amorphous B–Y–O–N (27.7 at.% B, 17.7 at.% Y, 27.3 at.% O and 27.3 at.% N) was studied in ML-r2SCAN+rVV10 (remark: a learned potential made the glass), where its density equals 3.8 g/cm³.
Within ML-r2SCAN+U, MgLaCrTaO6 (space group Pc) is found to have a formation energy of -3.1 eV/atom.
an Y4Si3H4I4F10(010) slab (space group #12) was studied in ML-r2SCAN, where its surface energy equals 0.2 J/m2.
a HgS(20-21) slab (space group #154) (from the bulk band edges) was studied in ML-r2SCAN, where its ionization potential equals 6.2 eV.